Estimated by a model fitted to DFT

Crystal; System; Functional; Diffusion barrier [eV]
wurtzite GaN; Cl substituting N and migrating via a N vacancy with charge +3; ML-estimated r2SCAN; 3.9